## LiMg3N4 (space group I4/mmm), (101) surface
ML-r²SCAN results
surface energy σ: 1.0 J m⁻²

## MgCa7In16Br32(001) surface (space group #12)
ML-r²SCAN results
surface energy σ: 0.1 J m⁻²